Estimates from a network trained on simulations for possibly hypothetical materials (not calculations).

With ML-DFT (r2SCAN), we obtain for Y3AgMg3Sn2 (P-62m) an estimated band gap with spin-orbit coupling of 0.0 eV.
With ML-DFT (r2SCAN), we obtain for Ga1 La6 Pt2 (P21/c) an estimated band gap with spin-orbit coupling of 0.0 eV.